Estimates from a network trained on simulations for real and hypothetical materials (not calculations):

[ML-r2SCAN] Mo3B(001) (space group I-4m2, tetragonal): surface energy = 3.0 J/m²
[ML-PBEsol] NiAs-type titanium(II) sulfide(10-12): work function = 3.6 eV
[ML-r2SCAN with hybrid band edges] amorphous Tm2Ba2O5 on 4H-SiC (remark: a learned potential made the glass; this method failed a lab check; 4f levels left out): electron barrier = -0.2 eV
[ML-DD-r2SCANH] Na2O (disodium oxide) (space group P42/mnm, tetragonal): predicted band gap = 4.6 eV
[ML-r2SCAN] Zr6Hg6C5 (space group P-3m1) (remark: without LO-TO splitting): highest zone-center phonon = 659 cm⁻¹
[an ML model of a dielectric-dependent hybrid + SOC] LaScO3/SrZr0.25Sn0.75O3 heterostructure, (001) orientation, at the in-plane lattice constant of Sr0.5Pb0.5Hf0.75Ge0.25O3 (remark: this method failed a lab check): hole barrier from the first layer into the second = 0.6 eV
[ML-r2SCAN] Ba2Mg4In9Cu3Ir4 (space group P-4m2, tetragonal): plasma frequency = 3.7 eV
[ML-r2SCAN+D3] amorphous Si25Te75 (remark: a learned potential made the glass): formation energy = 0.0 eV/atom